Q: What does ML-r2SCAN give for a neutral O vacancy (VO) in KDyGeO4 (Pnma, orthorhombic) (remark: 4f moments left out)?
A: The net moment change per monovacancy (ΔM_vac) is 0.004 μB.

Q: What does ML-r2SCAN give for a neutral S vacancy (VS) in Nd2TeS2 (P-3m1, trigonal) (remark: 4f moments left out)?
A: The net moment change per monovacancy (ΔM_vac) is 0.003 μB.

Q: What does ML-r2SCAN give for a neutral Si vacancy (VSi) in Hf6Ir7Si16 (Fm-3m, cubic)?
A: The net moment change per monovacancy (ΔM_vac) is 0.000 μB.

Q: What does ML-r2SCAN give for a neutral N vacancy (VN) in Zr2TiN3 (I4/mmm, tetragonal)?
A: The net moment change per monovacancy (ΔM_vac) is 0.004 μB.

Q: What does ML-r2SCAN give for a neutral Co vacancy in CoPd8 (I4/mmm)?
A: The net moment change per monovacancy (ΔM_vac) is -2.853 μB.

Task: estimate the ML-r2SCAN result for a neutral S vacancy in Ba25PtS24 (Immm).
Answer: net moment change per monovacancy (ΔM_vac) 0.008 μB

Q: What does ML-r2SCAN give for a neutral O vacancy in ScAl3O8Ga4 (R-3m)?
A: The net moment change per monovacancy (ΔM_vac) is -0.002 μB.

Task: estimate the ML-r2SCANh result for a neutral Te vacancy (VTe) in In2SnTe (I-42d, tetragonal).
Answer: net moment change per monovacancy (ΔM_vac) -0.001 μB

Q: What does ML-r2SCAN+rVV10 give for a neutral Br vacancy in CsZr6BBr14 (Cmce)?
A: The net moment change per monovacancy (ΔM_vac) is 0.984 μB.

Task: estimate the ML-r2SCAN+rVV10 result for a neutral Se vacancy (VSe) in ordered W0.5Mo0.5Te1.5Se0.5 (P3m1, trigonal).
Answer: net moment change per monovacancy (ΔM_vac) 0.003 μB

Task: estimate the ML-r2SCAN+rVV10 result for a neutral Cu vacancy (VCu) in Cu2SbTe3 (Cc, monoclinic).
Answer: net moment change per monovacancy (ΔM_vac) -0.001 μB

Task: estimate the ML-r2SCAN result for a neutral N vacancy (VN) in ScAl2N3 (Pmn21, orthorhombic).
Answer: net moment change per monovacancy (ΔM_vac) 1.010 μB

Q: What does ML-r2SCAN+U give for a neutral O vacancy in FeGa7(AlAs4O16)(AsO4)5 (P1)?
A: The net moment change per monovacancy (ΔM_vac) is 0.001 μB.

Task: estimate the ML-r2SCAN+rVV10 result for a neutral Sb vacancy (VSb) in Ca2ScSbO6 (Fm-3m, cubic).
Answer: net moment change per monovacancy (ΔM_vac) 0.957 μB

Task: estimate the ML-r2SCAN+rVV10 result for a neutral Sb vacancy in PrSbS3 (P21/m) (remark: 4f moments left out).
Answer: net moment change per monovacancy (ΔM_vac) 0.003 μB

Q: What does ML-r2SCAN+U give for a neutral O vacancy in Sc3FeO6 (R-3)?
A: The net moment change per monovacancy (ΔM_vac) is 0.021 μB.

Q: What does ML-r2SCAN give for a neutral Bi vacancy (VBi) in BiAsS3 (Pna21, orthorhombic)?
A: The net moment change per monovacancy (ΔM_vac) is 1.000 μB.

Q: What does ML-r2SCAN+rVV10 give for a neutral S vacancy in YAsS (P4/nmm)?
A: The net moment change per monovacancy (ΔM_vac) is 0.005 μB.

Task: estimate the ML-r2SCAN+rVV10 result for a neutral N vacancy in BeSn2N2 (P212121).
Answer: net moment change per monovacancy (ΔM_vac) 0.007 μB

Q: What does ML-r2SCAN+rVV10 give for a neutral O vacancy (VO) in RhMg2O3 (C2/m, monoclinic)?
A: The net moment change per monovacancy (ΔM_vac) is 0.010 μB.

Task: estimate the ML-r2SCAN result for a neutral O vacancy (VO) in Li2ThWO6 (P-1, triclinic).
Answer: net moment change per monovacancy (ΔM_vac) 0.006 μB

Task: estimate the ML-r2SCAN result for a neutral Cu vacancy (VCu) in ZnCuSi (P63/mmc, hexagonal).
Answer: net moment change per monovacancy (ΔM_vac) 0.003 μB

Task: estimate the ML-r2SCAN result for a neutral O vacancy (VO) in Cu3Ta2O7 (I4/mmm, tetragonal).
Answer: net moment change per monovacancy (ΔM_vac) -0.051 μB

Q: What does ML-r2SCAN give for a neutral W vacancy (VW) in W3(P2O7)2 (P-1, triclinic)?
A: The net moment change per monovacancy (ΔM_vac) is 2.713 μB.